Values estimated by a neural network for real and hypothetical materials (not simulated directly):

Gd2GeO5 (Pnma), temperature: 300 K by ML-DFT (r2SCAN) -> 100 × τ_4ph⁻¹/τ_total⁻¹ for heat-carrying modes 3.70
YbSeCl (R-3m), temperature: 300 K by ML-r2SCAN+rVV10 -> 100 × τ_4ph⁻¹/τ_total⁻¹ for heat-carrying modes 8.9
NiV2Nb7Sc7Sr14O48 (P6_3/mmc), temperature: 300 K by ML-r2SCAN+U -> 100 × τ_4ph⁻¹/τ_total⁻¹ for heat-carrying modes 14.8
Ca24Er3AlO33 (Pccm), at 300 K by ML-DFT (r2SCAN) -> 100 × τ_4ph⁻¹/τ_total⁻¹ for heat-carrying modes 5.11
ZnY2As2Se (R-3m), temperature: 300 K by ML-r2SCAN+rVV10 -> 100 × τ_4ph⁻¹/τ_total⁻¹ for heat-carrying modes 8.3
Au3RbO2 (P-3m1), temperature: 300 K by ML-DFT (r2SCAN) -> 100 × τ_4ph⁻¹/τ_total⁻¹ for heat-carrying modes 24.1
CdI2 (R-3m), at 300 K by ML-r2SCAN+U+rVV10 -> 100 × τ_4ph⁻¹/τ_total⁻¹ for heat-carrying modes 11.4
Fr3In2Cl9 (P63/mmc), at 300 K by ML-r2SCAN+rVV10 -> 100 × τ_4ph⁻¹/τ_total⁻¹ for heat-carrying modes 14.2
HfBi2CaO6 (R3), temperature: 300 K by ML-DFT (r2SCAN) -> 100 × τ_4ph⁻¹/τ_total⁻¹ for heat-carrying modes 15.7
Ag3Al5GdLi3P8 (I-43m), temperature: 300 K by ML-DFT (r2SCAN) -> 100 × τ_4ph⁻¹/τ_total⁻¹ for heat-carrying modes 13.3
VInMgS4 (Imm2), temperature: 300 K by ML-DFT (r2SCAN) -> 100 × τ_4ph⁻¹/τ_total⁻¹ for heat-carrying modes 6.8
Y3BaF11 (Pmma), temperature: 300 K by ML-DFT (r2SCAN) -> 100 × τ_4ph⁻¹/τ_total⁻¹ for heat-carrying modes 9.0
SrNaBO3 (P2_1/c), temperature: 300 K by ML-DFT (r2SCAN) -> 100 × τ_4ph⁻¹/τ_total⁻¹ for heat-carrying modes 15.7
TeP (C2/c), temperature: 300 K by ML-r2SCAN+rVV10 -> 100 × τ_4ph⁻¹/τ_total⁻¹ for heat-carrying modes 14.0
Na3SbS4 (P-42_1c), temperature: 300 K by ML-DFT (r2SCAN) -> 100 × τ_4ph⁻¹/τ_total⁻¹ for heat-carrying modes 28.0
NpTiPbO6 (C2/c), temperature: 300 K by ML-DFT (r2SCAN) -> 100 × τ_4ph⁻¹/τ_total⁻¹ for heat-carrying modes 10.9
FeAsS (P2_1/c), temperature: 300 K by ML-DFT (r2SCAN) -> 100 × τ_4ph⁻¹/τ_total⁻¹ for heat-carrying modes 2.27
VLiK2F6 (Fm-3m), temperature: 300 K by ML-r2SCAN+U -> 100 × τ_4ph⁻¹/τ_total⁻¹ for heat-carrying modes 20.8
AgMgHoF6 (P-31c), at 300 K by ML-DFT (r2SCAN) -> 100 × τ_4ph⁻¹/τ_total⁻¹ for heat-carrying modes 16.9
SrNd4Si3O13 (P63), at 300 K by ML-DFT (r2SCAN) -> 100 × τ_4ph⁻¹/τ_total⁻¹ for heat-carrying modes 10.8
Al4CdAs4S (R3m), temperature: 300 K by ML-r2SCAN+rVV10 -> 100 × τ_4ph⁻¹/τ_total⁻¹ for heat-carrying modes 14.6
CuTl2KS4 (Cmcm), temperature: 300 K by ML-r2SCAN+rVV10 -> 100 × τ_4ph⁻¹/τ_total⁻¹ for heat-carrying modes 20.1
BaCu(SiO3)F2 (P63/m), at 300 K by ML-DFT (r2SCAN) -> 100 × τ_4ph⁻¹/τ_total⁻¹ for heat-carrying modes 10.1
Zn3B7O13F (R3c), temperature: 300 K by ML-DFT (r2SCAN) -> 100 × τ_4ph⁻¹/τ_total⁻¹ for heat-carrying modes 5.45
CrFeSbO6 (P4_2nm), temperature: 300 K by ML-r2SCAN+U -> 100 × τ_4ph⁻¹/τ_total⁻¹ for heat-carrying modes 2.75
CdTmAgTe3 (Cmcm), temperature: 300 K by ML-r2SCAN+rVV10 -> 100 × τ_4ph⁻¹/τ_total⁻¹ for heat-carrying modes 17.9
Cr3InCa2S8 (P-6m2), temperature: 300 K by ML-DFT (r2SCAN) -> 100 × τ_4ph⁻¹/τ_total⁻¹ for heat-carrying modes 6.5
P (Fd-3m), temperature: 300 K by ML-DFT (r2SCAN) -> 100 × τ_4ph⁻¹/τ_total⁻¹ for heat-carrying modes 8.2
Ge2SeS (Pnma), temperature: 300 K by ML-DFT (r2SCAN) -> 100 × τ_4ph⁻¹/τ_total⁻¹ for heat-carrying modes 9.8
C4H8Cl2CoO2 (C2/c), temperature: 300 K by ML-r2SCAN+rVV10 -> 100 × τ_4ph⁻¹/τ_total⁻¹ for heat-carrying modes 18.9
Mg14CuCaO16 (Pmmm), temperature: 300 K by ML-DFT (r2SCAN) -> 100 × τ_4ph⁻¹/τ_total⁻¹ for heat-carrying modes 6.2
BiSeH (Pnma), at 300 K by ML-r2SCAN+rVV10 -> 100 × τ_4ph⁻¹/τ_total⁻¹ for heat-carrying modes 14.6